Rough figures, taken from calculations and perturbed at random.

Approximate r2SCAN+rVV10 with HSE06 band edges puts the VBM of GaN relative to CeO2 for a hexagonal GaN (0001)A/CeO2 (111) stack at 0.77 eV.
In approximate r2SCAN+rVV10, the work of separation associated with Pnma Ir2Si(010) on Pnma NaMgF3(001) (remark: this method failed a lab check: work of separation) is about 0.92 J m-2.
According to approximate HSE06, the binding energy of the complex (> 0 is attractive) for EF at midgap for a H_i-H_i pair in cubic boron arsenide equals about 1.7 eV.
At the approximate HSE06 level, the binding energy of the complex (> 0 is attractive) for neutral defects for a W_In-Li_Zn pair in InGaZnO4 (IGZO) (P2/m, No. 10, ordered mixed crystal) is 2.82 eV.
At the approximate HSE06 level, the E_CBM - E(+/0) for a S_N-Mg_Al pair in 2H-aluminum nitride is 5.1 eV.
The approximate HSE06 prediction for the metastable E_CBM - E(−/2−) of a H_i-Na_Mg pair in periclase (magnesium oxide) is about 1.46 eV.
Approximate HSE06 | substitutional Al on Ge or Si sites at the Ge/Si(001) interface (1.69×10¹⁴/cm²) | interface segregation energy E_seg with respect to bulk Ge | 0.1 eV
Approximate r2SCAN puts the activation energy of diffusion for the Ni–vacancy pair moving on the Cu sublattice in fcc copper at 2.66 eV.
Q: What is the approximate HSE06 metastable E_CBM - E(3+/2+) for P on N's site next to interstitial Ga in wurtzite GaN (P63mc)? A: 0.56 eV.
At the approximate r2SCAN level, the dopant–vacancy binding energy (positive for a bound pair) for the Re–vacancy pair moving on the Rh sublattice in fcc rhodium is 0.0 eV.
Note on C_Ge or C_Si at the Si0.5Ge0.5/Ge(001) heterointerface (1.55×10¹⁴/cm²) (remark: the alloy is an ordered stand-in): dopant energy on the Ge sublattice deep inside Si0.5Ge0.5, relative to the primary interface site with approximate HSE06 is about -0.02 eV.
The table lists the approximate r2SCAN+rVV10 ideal work of separation (unrelaxed) for the 1L-WSe2/Re (0001) interface as 1.20 J m-2.
Result for substitutional Be on Ge or Si sites at the Si/Si0.75Ge0.25(001) heterointerface (0.83×10¹⁴/cm²) (remark: the alloy is an ordered stand-in), approximate r2SCAN level, segregation energy from bulk Si0.75Ge0.25: 0.0 eV.
Approximate r2SCAN+rVV10 with HSE06 band edges CBM of AlInP2 relative to LaYO3 for an AlInP2 (001) [zincblende (100)]/LaYO3 (100) stack: about -1.6 eV.
For a SrIn2P2 (10-10)/KDyS2 (10-14) stack (remark: 4f levels left out), approximate r2SCAN+rVV10 with HSE06 band edges gives the VBM of SrIn2P2 relative to KDyS2 as about 2.5 eV.
Question: For sample 4 of the contact of amorphous Ni0.50Si0.50 on silicon with Si replaced by S at plane 2, site 2 (4 Si neighbours), what is the segregation energy relative to the bulk in approximate HSE06+SOC? Answer: -1.6 eV.
Within the approximate r2SCAN+rVV10 approximation, the work of separation for Sb (0001) on top of BaO (001) (remark: this method failed its lab check) takes the value about 0.48 J m-2.
The predicted E(0/2−) - E_VBM for Zn vacancy in zinc-blende ZnS (F-43m), using approximate r2SCAN, is about 0.13 eV.
